MnSi8 (I4/mmm) by ML-r²SCAN => elastic stiffness C12 51 GPa
Li8ZnCd3Ge4S16 (Cm) by ML-r²SCAN => elastic stiffness C12 27 GPa